A fitted model's guesses for possibly hypothetical materials (not simulated directly):

## Y2Ga4Ti3 in Cmce
ML-r2SCAN results
plasma frequency: 1.95 eV

## ordered Hf₀.₇₅Zr₀.₂₅S₂ in R-3m, No. 166, substitutional Nb on the Hf site
ML-DD-RSH-CAM results
remark: further charges may be stable
(0/-) acceptor level above the valence band: 1.55 eV

## ordered In₀.₅Al₀.₅Fe₂ in P4/mmm, No. 123
ML-r2SCAN results
E_f: 0.02 eV atom⁻¹

## amorphous Zn₀.₆Sm₀.₄O₁.₂ on 1L-MoS₂
ML-r2SCAN with hybrid band edges results
remark: a learned potential made the glass; this method failed a lab check; 4f levels left out
electron tunneling barrier: 1.88 eV

## amorphous Te₀.₄₁S₀.₂₁Ga₀.₁₅Ge₀.₁₄Se₀.₀₉
ML-r2SCAN+D3 results
remark: a learned potential made the glass
formation energy per atom: -0.22 eV atom⁻¹

## Ti₂VSb in Ama2, No. 40
ML-r2SCAN results
plasma frequency: 1.89 eV

## Ba₃H₂As₄O₁₄ in C2/c, No. 15
ML-r2SCAN results
B0: 49.3 GPa

## Fm-3m LaBi(100) on C2221 Y3TaO7(110)
ML-r2SCAN+rVV10 with HSE06 band edges results
remark: this method failed a lab check
n-type Schottky barrier height: 0.86 eV